Estimates, from a fitted model

Columns: ML-estimated energy gap [electronvolts]; ML-estimated rigidity modulus [GPa]; ML-estimated highest optical phonon frequency [THz]; ML-estimated dielectric constant
K2 S6 Sn1 Ti2: 1.09, 17, 12, 35.1
Cs2 Rb1 Sb1 Se4: 2.10, 5.6, 7.4, 8.0
Na0.85Ta0.15Si: 0.83, 20, 14, 15.1
GeCu(PSe3)2: 1.46, 13, 14, 13.8
R-3m Ge0.84Sn0.16Bi2Te4: 0.21, 19, 4.6, 426
AlAs0.86P0.14: 2.15, 44, 13, 10.1
Ba1.8Sr0.2LaNbO6: 3.97, 47, 23, 43.4
NaAl2Cd2Sb3O5: 1.75, 26, 21, 14.1
K2BaSb2S6: 2.27, 11, 11, 13.1
Sm0.3Dy0.7BrO: 4.90, 28, 16, 13.0
HgCr1.85Al0.15Se4: 0.74, 25, 9.6, 16.4
Co4WN2F8: 2.90, 34, 27, 8.6
Ag0.08Cu0.92F: 2.72, 15, 13, 7.9
Be1 N2 Sn1: 2.64, 110, 24, 11.5
Co1 Cs4 I12 Sn3: 1.50, 7.2, 4.6, 16.4
Al0.13Cd0.9Sb0.1Te0.87: 1.36, 15, 8.8, 11.6
Dy1 K3 S8 Sb2 (C2/c, #15): 2.08, 10, 12, 11.3
Ir0.94Rh0.06H2Br: 2.76, 13, 61, 7.4
Sr5Ta4Te15: 0.44, 15, 5.9, 24.6
Al1 Nb1 O8 Se2: 3.85, 41, 29, 18.4
Sr0.98Ca0.02SiTeO6: 4.92, 58, 24, 8.8
Cs10 Ge4 Se17 Zn4: 2.40, 8, 8.9, 7.7
Cd3BCNCl2: 2.71, 17, 51, 9.0
La1 Sb3 Sr3: 0.57, 24, 4.9, 21.4
Na0.94Ti0.4Ni0.6O2: 2.58, 64, 20, 13.0
In0.31Ga0.69BrO0.05: 2.40, 9, 12, 13.4
K6Ta2.73Nb1.27S22: 1.93, 11, 15, 9.5
Zn2NCl0.8Br0.2: 3.17, 32, 19, 8.9
Dy1 Ga1 Mo1 O6: 3.34, 54, 27, 16.2
Tb0.1Ce0.9ClO: 3.02, 39, 13, 13.3
Zn0.01Al0.99P0.99Se0.01: 2.50, 47, 14, 9.7
CsCaI2.95F0.05: 5.19, 6.9, 5.6, 7.3